Neural-network predictions for real and hypothetical materials (not first-principles results).

Crystal; Space group; Case; Method; Remark; Result
Sc₂CaS₄; Cmcm, #63; -; ML-r²SCAN+rVV10; without LO-TO splitting; maximum zone-center phonon frequency (no LO-TO splitting) 392 cm-1
Y₂Sb₄S₉; I4̄2d, #122; calculated at 300 K; ML-r²SCAN+rVV10; -; isotope-pure lattice thermal conductivity (LTC) 0.71 W m⁻¹ K⁻¹
a-Sb-As (25 at.% As, balance Sb); -; -; ML-r²SCAN+rVV10; a learned potential made the glass; modulus of elasticity 32.3 GPa
La₆As₄O₁₂Te₃; Fd3̄m, #227; -; ML-r2SCAN; -; effective hole mass 0.75 m_0
amorphous W₀.₈₄B₀.₁Nb₀.₀₆ alloy; -; -; ML-r2SCAN; a learned potential made the glass; ρ 16.65 g cm⁻³
amorphous Hf74Zr16Si10 oxynitride with 15% N; -; -; ML-r²SCAN+rVV10; a learned potential made the glass; ρ 8.36 g cm⁻³
a-Si₀.₈₃La₀.₁₇Ox; -; -; ML-HSE06; a learned potential made the glass; estimated energy gap including band tails 5.87 eV
a-Si₀.₅₂B₀.₂₅Ti₀.₁₄Al₀.₀₉O₁.₈₃; -; -; ML-r2SCAN; a learned potential made the glass; static relative permittivity 4.84
SnRbKI₂Cl₄; I4/m, #87; -; ML-r²SCAN+rVV10; -; electron band mass 0.65 m_0
amorphous Si78Ta19Al3 oxynitride with 25% N; -; -; ML-r2SCAN; a learned potential made the glass; estimated energy gap including band tails 2.54 eV
HgIn4P4S; R3m; O on P's site; ML-HSE06; further charges may be stable; (+/0) charge transition level above the VBM 1.12 eV
Ba2Ca4Ga3C6N15; Pm; -; ML-r2SCAN; -; estimated E_gap 2.92 eV